Surrogate-model predictions

At the surrogate r2SCAN+rVV10 level, tetragonal Ta₄N₅(001) on tetragonal MoSi₂(001) shows a work of separation per unit area of 2.28 J/m2.
According to surrogate r2SCAN+rVV10, Pm-3m NbO(100) on P4/mmm BaNb4O6(001) has a work of separation per unit area of 3.94 J/m2.
According to surrogate r2SCAN+rVV10, α-Ga(001) on orthorhombic AgCuS(001) (remark: this method failed a lab check: work of separation) has a work of separation per unit area of 1.46 J/m2.
According to surrogate r2SCAN+rVV10, orthorhombic Ag₂GeO₃(010) on trigonal AlPO₄(101̄0) has a work of separation per unit area of 0.72 J/m2.
At the surrogate r2SCAN+rVV10 level, Cmce CoGe2(201) on Pnnm OsAs2(010) (remark: this method failed a lab check: work of separation) shows a work of separation per unit area of 1.86 J/m2.
At the surrogate r2SCAN+rVV10 level, orthorhombic YCuS₂(100) on cubic PbSe(100) shows a work of separation per unit area of 0.39 J/m2.
According to surrogate r2SCAN+rVV10, Fm-3m Ca(100) on R-3m NaTmS2(10-14) (remark: this method failed a lab check: work of separation) has a work of separation per unit area of 1.38 J/m2.
According to surrogate r2SCAN+rVV10, tetragonal AlGaAs₂(100) [zincblende (110)] on orthorhombic Sr₂SnS₄(010) has a work of separation per unit area of 0.93 J/m2.
According to surrogate r2SCAN+rVV10, Im-3m W(100) on P63/mmc Ti2AlC(0001) has a work of separation per unit area of 4.81 J/m2.
According to surrogate r2SCAN+rVV10, cubic CoAl₂O₄(110) on tetragonal CuGaSe₂(110) has a work of separation per unit area of 1.13 J/m2.
At the surrogate r2SCAN+rVV10 level, cubic AuZn(110) on tetragonal Zr₂Si(211) shows a work of separation per unit area of 3.11 J/m2.
At the surrogate r2SCAN+rVV10 level, P63/mcm Zr5Ge3(10-10) on Pm-3m YPd3(100) shows a work of separation per unit area of 3.99 J/m2.
At the surrogate r2SCAN+rVV10 level, bcc Nb(111) on A15 Nb₃Au(111) shows a work of separation per unit area of 4.18 J/m2.
According to surrogate r2SCAN+rVV10, rhombohedral Pt₂Te₃(0001) on cubic PrB₆(111) has a work of separation per unit area of 0.56 J/m2.
According to surrogate r2SCAN+rVV10, P63/m Nb3S4(10-10) on P63/mmc Pt2Si3(0001) has a work of separation per unit area of 1.81 J/m2.
At the surrogate r2SCAN+rVV10 level, R-3m KNdS2(10-14) on Pa-3 MgSe2(110) shows a work of separation per unit area of 0.6 J/m2.
According to surrogate r2SCAN+rVV10, Pm-3m ZrRh3(100) on P21/m ZrSe3(001) (remark: this method failed a lab check: work of separation) has a work of separation per unit area of 2.15 J/m2.
At the surrogate r2SCAN+rVV10 level, hexagonal Be(0001) on orthorhombic W₂C(101) shows a work of separation per unit area of 3.94 J/m2.
According to surrogate r2SCAN+rVV10, Pb(001)/Ti-ended Ti₃SiC₂(0001) (remark: this method has passed no lab check, and failed one on pairs that react) has an interface separation energy of 2.49 J/m2.
According to surrogate r2SCAN+rVV10, Zr(0001)/SrMoO₄(001) (remark: this method failed a lab check: a work of adhesion's change between two substrates) has an interface separation energy of 2.2 J/m2.
At the surrogate r2SCAN+rVV10 level, cubic ZrO₂(111) on tetragonal YPO₄(100) shows a work of separation per unit area of 1.26 J/m2.
According to surrogate r2SCAN+rVV10, tetragonal Ta₅Si₃(101) on fcc Co(111) has a work of separation per unit area of 4.08 J/m2.
According to surrogate r2SCAN+rVV10, Pm-3n V3Si(100) on P42/mnm IrO2(100) has a work of separation per unit area of 5.5 J/m2.
At the surrogate r2SCAN+rVV10 level, orthorhombic Cr₃C₂(001) on bcc Li(110) shows a work of separation per unit area of 2.1 J/m2.
According to surrogate r2SCAN+rVV10, Td-WTe₂(001) on rhombohedral Ni₃Se₂(101̄1) has a work of separation per unit area of 0.38 J/m2.
According to surrogate r2SCAN+rVV10, fcc Pd(100) on rhombohedral SrCN₂(011̄2) (remark: this method failed a lab check: work of separation) has a work of separation per unit area of 1.2 J/m2.
According to surrogate r2SCAN+rVV10, Fm-3m NiSi2(110) on Fm-3m Na2S(110) (remark: this method failed a lab check: work of separation) has a work of separation per unit area of 0.59 J/m2.
At the surrogate r2SCAN+rVV10 level, tetragonal Zr₃Si(100) on B2 TbMg(100) shows a work of separation per unit area of 2.68 J/m2.
At the surrogate r2SCAN+rVV10 level, Cmcm CrB(021) on P63/mmc Co(10-10) shows a work of separation per unit area of 5.89 J/m2.
According to surrogate r2SCAN+rVV10, MAX-phase Ti₂AlN(101̄0) on SiC(110) [F4̄3m] (remark: this method failed a lab check: work of separation) has a work of separation per unit area of 2.48 J/m2.
According to surrogate r2SCAN+rVV10, hexagonal Pt₂B(0001) on hexagonal Na₃Sb(0001) (remark: this method failed a lab check: work of separation) has a work of separation per unit area of 1.61 J/m2.
According to surrogate r2SCAN+rVV10, P21/m ZrTe3(001) on P-3m1 CaI2(0001) (remark: this method failed a lab check: work of separation) has a work of separation per unit area of 0.2 J/m2.